These calculated values have been blurred a little, so none is exact.

The metastable (−1/−2) double acceptor level below the conduction band that approximate HSE06 assigns to the La_Hf–La_Hf center in o-hafnium oxide (Pca21, no. 29) is 5.02 eV.
The predicted metastable (−2/−3) triple acceptor level below the conduction band for Al on Hf's site next to Ca on Hf's site in monoclinic HfO2 (P21/c), using approximate HSE06, is about 4.16 eV.
The short answer is that the approximate HSE06 metastable (−2/−3) triple acceptor level below the conduction band for Sr on Hf's site next to Sr on Hf's site in monoclinic HfO2 (P21/c) (remark: the host may rearrange around Sr_Hf–Sr_Hf(-2)) is about 3.12 eV.
System: Sc on Hf's site next to Ta on Hf's site in HfO2 (Pca21) (remark: some electrons of Sc_Hf–Ta_Hf(-6) may be the host's own; Sc_Hf–Ta_Hf(-6) may not be converged); functional: approximate HSE06; metastable (−6/−7) transition level below the conduction band: about -0.4 eV.
At the approximate HSE06 level, the metastable (+3/+2) triple donor level below the conduction band for Al on Zr's site next to C on O's site in HfZrO4 (Pc, an ordered alloy) is about 2.03 eV.
We consider the Fe_Ga–C_O center in monoclinic gallium oxide, for which the approximate HSE06 metastable (+3/+2) triple donor level below the conduction band is about 1.14 eV.
For reference, the approximate HSE06 metastable (+3/+2) triple donor level below the conduction band for the N_O–Ga_Al center in θ-alumina (C2/m, no. 12) is 6.05 eV.
Within the approximate HSE06 approximation, the metastable (+1/0) donor level below the conduction band for the Sc_Hf–Al_Zr center in ordered Hf0.5Zr0.5O2 (Pc, no. 7, modeled as an ordered alloy) (remark: the host may rearrange around Al_Zr–Sc_Hf(0); Al_Zr–Sc_Hf can rearrange into a lower defect) takes the value 5.61 eV.
Within the approximate HSE06 approximation, the metastable (−1/−2) double acceptor level below the conduction band for the Mg_Al–F_O center in theta-alumina takes the value about 0.13 eV.
The approximate HSE06 data give the metastable (−4/−5) transition level below the conduction band for the Ge_Al–C_Al center in alpha-alumina (remark: C_Al–Ge_Al(-4) can rearrange into a lower defect; C_Al–Ge_Al(-4) has rearranged away from the named sites; the host may rearrange around C_Al–Ge_Al(-4); C_Al–Ge_Al(-4) may not be converged) as about 0.37 eV.
Within the approximate HSE06 approximation, the metastable (+1/0) donor level below the conduction band for Ba on Hf's site next to a vacancy of O in monoclinic HfO2 (P21/c) takes the value 4.47 eV.
The metastable (−2/−3) triple acceptor level below the conduction band obtained with approximate HSE06 for Ti on Hf's site next to a vacancy of Hf in HfSiO4 (I41/amd) is about 4.78 eV.
Approximate HSE06 puts the metastable (+3/+2) triple donor level below the conduction band for the V_O–V_O center in rhombohedral lanthanum aluminate at 2.1 eV.
In this work, the metastable (0/−1) acceptor level below the conduction band for the P_Te–As_Te center in CdTe (cadmium telluride) at the approximate HSE06 level is 1.64 eV.
For O on C's site next to O on C's site in 3C-SiC (F-43m), the metastable (+3/+2) triple donor level below the conduction band at the approximate HSE06 level of theory is 2.29 eV.
